About these data: all values are estimated by a machine-learned model of the named method and are neither calculated nor measured. Some random noise has been added.

The ML-HSE06 number for the neutral-pair binding energy (positive when the pair is more stable than its separate neutral parts) of one Ag atom in an interstitial position next to S occupying one As site in BAs (F-43m) is 1.4 eV.
If ML-HSE06 is used for α-Al2O3 containing a single Bi atom replacing O and an extra Mo atom between lattice sites as nearest neighbours, the resulting defect-pair binding energy (all species neutral, positive for attraction) is about 5.01 eV.
Method: ML-HSE06; property: binding energy (energy released when two neutral defects form a neutral pair); structure: substitutional Te on the O site as a nearest neighbour of one Ag atom in place of a host Mg atom in rock-salt MgO; value: 1.3 eV.
The neutral complex binding energy obtained with ML-HSE06 for the first-neighbour pair formed by an added C atom on top of the layer and one F atom adsorbed on the sheet in monolayer MoS2 is 1.0 eV.
The short answer is that the ML-HSE06 complex binding energy (sum of the two neutral formation energies minus that of the neutral pair) for the Ru-on-Al substitution with the P-on-Al substitution as its nearest neighbour in α-Al2O3 is 2.1 eV.
Entry for Sb at a site normally held by S and an extra S atom on the monolayer in adjacent positions in the monolayer MoS2 lattice: ML-HSE06 neutral-pair binding energy = 0.7 eV.
Estimated binding energy (energy released when two neutral defects form a neutral pair) for a single Li atom replacing B in the first coordination shell of one N atom in an interstitial position in BN (F-43m) (ML-HSE06): about 2.27 eV.
This section concerns the 1NN complex of a single Mo interstitial with As occupying one O site in Al2O3 (C2/m), whose association energy (energy released on pairing, with all species neutral) in ML-HSE06 is 4.8 eV.
Going by ML-HSE06, the association energy (energy released on pairing, with all species neutral) for the first-neighbour pair formed by one Al atom in an interstitial position and the Be-on-Si substitution in SiC (P63mc) should be 6.1 eV.
This section concerns an added Fe atom on top of the layer as a nearest neighbour of an added Mo atom on top of the layer in monolayer MoSe2 (remark: all defects neutral), whose pairwise binding energy in ML-HSE06 is 1.9 eV.
Evaluating the association energy (energy released on pairing, with all species neutral) for an extra vanadium atom between lattice sites and one Na atom in an interstitial position side by side in ZnS (F-43m) with ML-HSE06 gives 1.0 eV.
We consider the first-neighbour pair formed by substitutional Mn on the In site and a single N atom replacing As in In0.5Ga0.5As, with In and Ga in alternate (001) planes (the real alloy is mostly random) (remark: all defects neutral), for which the ML-HSE06 pairwise binding energy is 0.10 eV.
Method: ML-HSE06; property: pairing energy (isolated neutral defects minus neutral pair, positive if bound); structure: a single vanadium interstitial captured by the V_W defect in WSe2 (P63/mmc); value: 5.56 eV.
Q: What is the ML-HSE06 pair stabilization energy (energy saved by combining two neutral defects into a neutral complex) for F at an interstitial site immediately neighbouring In on the Ga sublattice in GaP? A: about 1.0 eV.
The ML-HSE06 number for the pairwise binding energy of the nearest-neighbour pair of Mg on the In sublattice and an extra H atom between lattice sites in crystalline InGaZnO4, with Ga and Zn ordered in rows (remark: all defects neutral) is about 3.0 eV.
We consider La occupying one Hf site immediately neighbouring interstitial Ti in HfZrO4, for which the ML-HSE06 pair binding energy (energy of the isolated neutral defects minus that of the neutral pair) is 5.14 eV.
